# Properties predicted by machine learning (not calculations)

compound, method, interfacial energy per unit area (γ_int) [J m⁻²]
Ni3Ga on 4H-SiC (0001), ML-r²SCAN, 1.17
PdGa on AlN(000-1), ML-r²SCAN, 2.03
MgPd on gallium nitride (10-10), ML-r²SCAN, 1.30
ytterbium on aluminum arsenide (110), ML-r²SCAN, -1.76
diiron boride on indium phosphide (110), ML-r²SCAN, 2.26
NiGe on GaN(0001), ML-r²SCAN, 1.68
ZrRuSi on aluminum nitride (0001), ML-r²SCAN, 2.03
TaAl3 on AlSb(001), ML-r²SCAN, 1.39
CoGa3 on AlGaN2 (0001), ML-r²SCAN, 1.35
scandium monoselenide on gallium antimonide (110), ML-r²SCAN, 0.26
Pt3Sn on Ga2AsSb (110), ML-r²SCAN, -0.05
vanadium digermanide on aluminum antimonide (001), ML-r²SCAN, 1.16
V3Ir on GaN(0001), ML-r²SCAN, 1.49
YRh on AlGaSb2(110), ML-r²SCAN, -0.23
Lu5Si3 on cadmium telluride (001), ML-r²SCAN, -0.25
tungsten monoboride on zinc telluride (001), ML-r²SCAN, 2.05
Y5Sn3 on zinc oxide (0001), ML-r²SCAN, -4.14
HfW2 on gallium nitride (000-1), ML-r²SCAN, -0.71
C49-TiSi2 on aluminum nitride (10-10), ML-r²SCAN, 2.07
rhodium silicide on 3C-SiC (001), ML-r²SCAN, 1.64
osmium on InGaP2 (110), ML-r²SCAN, 1.58
Au2Pb on InGaAs2(110), ML-r²SCAN, 0.41
MoAl5 on ZnTe(001), ML-r²SCAN, 1.14
TiPt8 on InAlP2 (110), ML-r²SCAN, -0.20
Hf4CuSi4 on AlSb(110), ML-r²SCAN, 1.04
nickel monoaluminide on InAlP2 (001), ML-r²SCAN, 1.10
NbCr2 on AlN(000-1), ML-r²SCAN, 2.73
"Er5Si3 on silicon (001), with interfacial H", ML-r²SCAN, 0.49
WRh3 on AlN(0001), ML-r²SCAN, 2.36
TiIr on InGaP2 (110), ML-r²SCAN, 0.49
manganese monosilicide on cadmium sulfide (000-1), ML-r²SCAN, 1.85
MgRh on silicon (001), ML-r²SCAN, -0.80